Estimates, from a fitted model

# ML-estimated formation enthalpy per atom [eV/atom]; ML-estimated melting temperature T_m [K]; ML-estimated average atomic volume [Å³]; ML-estimated bulk modulus B [GPa]
TiCa$_6$O$_8$ = -3.3, 2400, 13.5, 114
ZrO(SeO$_4$) = -2.1, 1300, 14.8, 65
Li$_3$Nd$_3$Hf$_2$F$_{20}$ = -4.0, 1100, 12.6, 64
LiP$_{15}$ (space group P-1) = -0.11, 780, 21, 26.1
MnH2SeO5 = -1.2, 720, 11.1, 37.6
Ba$_{0.89}$Ir$_4$As$_{0.05}$P$_{11.95}$ = -0.75, 1900, 16.4, 164
AsCl$_3$O = -0.8, 290, 25, 9.3
Ag$_8$PbS$_6$ = -0.17, 1000, 21, 52
Tl2CoI4 = -0.52, 630, 38, 13.7
WK2Br6 (space group Fm-3m, no. 225) = -1.3, 810, 31, 14.5
Cu$_{0.92}$SeAs$_{0.08}$ = -0.17, 920, 20, 64
V3Co22 = -0.05, 1500, 11.2, 187
Sm$_2$CrS$_6$ = -1.6, 1500, 20, 79
Cu$_3$Ni$_2$Sn = -0.11, 1200, 12.8, 146
FeBiBr$_5$ = -0.72, 630, 31, 13.5
CePSe4 = -1.1, 1200, 27, 35.7